# Predictions of a model fitted to DFT for real and hypothetical materials

Calculations on Ta7InO19 (P-6c2) with ML-r²SCAN yield a modulus of elasticity in shear of 46 GPa.
Calculations on Lu4ZnSe3 (Pm-3m) with ML-r2SCAN+rVV10 yield a modulus of elasticity in shear of 51 GPa.
Calculations on Ca6MnN5 (P63/mcm) with ML-r2SCAN+rVV10 yield a modulus of elasticity in shear of 42 GPa.
With ML-r²SCAN, we obtain for Ba2Ca3InCo5 (I4/mmm) a modulus of elasticity in shear of 17 GPa.
Calculations on Mn4TaTiGe2 (P4/mmm) with ML-r²SCAN yield a modulus of elasticity in shear of 65 GPa.
Calculations on sodium trisilicate (P21/c) with ML-r²SCAN yield a modulus of elasticity in shear of 37 GPa.
With ML-r2SCAN+rVV10, we obtain for MgInSr (P4/nmm) a modulus of elasticity in shear of 20 GPa.
With ML-r²SCAN, we obtain for Al2GeGa3 (P63/mmc) a modulus of elasticity in shear of 15 GPa.
With ML-r²SCAN, we obtain for WMoMg2Ca2O6 (P-42m) a modulus of elasticity in shear of 92 GPa.
Calculations on PdTh2Pm (Cmcm) with ML-r²SCAN yield a modulus of elasticity in shear of 22 GPa.
Calculations on Ta2TiC3 (I4/mmm) with ML-r²SCAN yield a modulus of elasticity in shear of 234 GPa.
With ML-r2SCAN+U, we obtain for BaTa4CuO12 (Pbcn) a modulus of elasticity in shear of 84 GPa.
With ML-r²SCAN, we obtain for Pa2Al3B13 (C2/m) a modulus of elasticity in shear of 138 GPa.
Calculations on W7Nb (Im-3m) with ML-r2SCAN+rVV10 yield a modulus of elasticity in shear of 147 GPa.
With ML-r²SCAN, we obtain for SnPtS2 (Pbcm) a modulus of elasticity in shear of 29 GPa.
Calculations on CaXe4F20As2 (P21) with ML-r2SCAN+rVV10 yield a modulus of elasticity in shear of 7 GPa.
Calculations on ZnAu3La2Si4 (P-4m2) with ML-r²SCAN yield a modulus of elasticity in shear of 48 GPa.
Calculations on Sb3MoS6 (P6322) with ML-r²SCAN yield a modulus of elasticity in shear of 17 GPa.
Calculations on AcB3H12 (P31m) with ML-r²SCAN yield a modulus of elasticity in shear of 9 GPa.
Calculations on Ag19Te2 (P-4m2) with ML-r2SCAN+rVV10 yield a modulus of elasticity in shear of 24 GPa.
With ML-r²SCAN, we obtain for SnCo6Tb5Sb13 (I4/mcm) a modulus of elasticity in shear of 47 GPa.
With ML-r2SCAN+rVV10, we obtain for C2H10N2OS3W (P21/c) a modulus of elasticity in shear of 8 GPa.
With ML-r²SCAN, we obtain for Au6PtSn2Mn3Y (P4/mmm) a modulus of elasticity in shear of 23 GPa.
With ML-PBEsol, we obtain for Zn2Sc6O (Fm-3m) a modulus of elasticity in shear of 49 GPa.